Machine-learning estimates, not calculations

- monoclinic HfO2, (C_Hf–Si_Hf) defect complex: estimated HSE06 (remark: shallow levels aren't counted) (+/0) defect level above the top of the valence band 0.96 eV
- corundum (Al2O3), (Li_Al–Si_O) defect complex: ML-HSE06 (remark: shallow levels aren't counted) (3−/4−) defect level above the top of the valence band 5.76 eV
- zincblende BN [F-43m, #216], V_B-mediated Nb_B diffusion, singly negative: ML-estimated HSE06 migration barrier 3.86 eV
- wurtzite AlN, (Ga_Al–Co_i) defect complex: ML-HSE06 (remark: shallow levels aren't counted) donor ionization energy (+/0) 1.12 eV
- diamond cubic Si [Fd-3m], Ag on Si's site next to interstitial N: ML-HSE06 binding energy of the complex (E_F at midgap, energy cost of separating the pair) 1.45 eV
- zinc-blende GaAs [F-43m], Li on Ga's site next to Se on As's site: surrogate HSE06 binding energy of the complex (neutral pair from neutral constituents, energy cost of separating the pair) 2.12 eV
- quartz (SiO2) [P3221, #154], (Cd_Si–Y_Si) defect complex: ML-HSE06 (remark: shallow levels aren't counted) (+/0) defect level above the top of the valence band 1.2 eV
- hexagonal GaN, (Mg_Ga–Ni_i) defect complex: surrogate HSE06 (remark: shallow levels aren't counted) (+/0) defect level above the top of the valence band 1.44 eV